Machine-learning estimates for real and hypothetical materials (not simulated directly):

compound, symmetry, case, functional, result
Li4Al3Si3O12H, P-43n, -, ML-r2SCAN, phonon contribution to the Helmholtz free energy (T = 50 K) 99.6 meV/atom
Mg9Te2Se5S2, Pmn21, at 300 K, ML-r2SCAN+rVV10, 4ph percentage of the scattering rate of heat-carrying modes 11.2
Mg2SnSiP4, I-4, Co on Si's site, "ML-r2SCAN, against HSE06's band edges", deepest defect level measured from the nearest band edge 1.04 eV
Ni2VIn, I4/mmm, -, ML-r2SCAN, Im ε_inter at ħω = 1.5 eV 22.5